Estimates, from a fitted model

Each compound, then its ML-estimated band gap [eV]
Nb2Tl4O11 (P-1, #2), 2.44
Cd1.96Mn0.04SO6H2 (C2/c, #15), 4.55
TlCoTe2S6, 1.55
Tl0.04Rb0.96Cl, 7.20
GeBaS3, 3.06
Rb9Tl0.06Bi12.94S24, 1.30
BaPr2MgO5, 4.63
Mg2.4Cd0.6As2Cl8, 3.44
Li5InO4, 4.83
Ba0.96Zn0.04S, 3.66
Mg2ZnO3, 5.42
Ba3RhB3O9, 2.66
H2Hf4.8Ti1.2O13 (C2/m, #12), 3.65
Ce0.76Sm0.24O2, 3.16
Zr2InBiNi2 (I-42d, #122), 0.28
RbBaB5O9, 4.28